Neural-network predictions for real and hypothetical materials (not simulated directly):

Pb3CdS4 (C2/m), temperature: 300 / ML-r²SCAN+rVV10 / directionally averaged lattice thermal conductivity κ<sub>l</sub> at 300 K for a monoisotopic composition (Peierls–Boltzmann equation, r2SCAN): 1.04 W/m·K
GaAs<sub>1−x</sub>Sb<sub>x</sub> (x = 0.5)/Hg<sub>x</sub>Zn<sub>1−x</sub>Se (x = 0.3125), coherently strained to (001)-oriented GaSb / ML-HSE06 + spin-orbit coupling (remark: this method failed a lab check) / barrier height for electrons going from GaAs<sub>0.5</sub>Sb<sub>0.5</sub> to Hg<sub>0.3125</sub>Zn<sub>0.6875</sub>Se: -0.23 eV
Sr5Cr5O14 (P63/m) / ML-DFT-HSE06 / estimated bandgap energy: 1.90 eV
monoclinic Ca<sub>2</sub>CoHfO<sub>6</sub> (P2<sub>1</sub>/c) / ML-r²SCAN+U / high-frequency dielectric constant ε<sub>∞</sub>: 6.05